Crystal & Symmetry & Functional & Result \\
\hline
Ga$_3$Sc$_{12}$LaO$_{24}$ & Pc & ML-HSE06 & formation energy -3.38 eV/atom \\
Sn$_4$La$_2$MgO$_{12}$ & C2 & ML-r2SCAN+U & m$_e$* 0.38 m₀ \\
GaZn$_2$Ca$_2$ & Cmmm & ML-r²SCAN & formation energy -0.35 eV/atom \\
LiNbOBr4 & C2 & ML-r2SCAN and r2SCAN+rVV10 & high-frequency relative permittivity 4.60 \\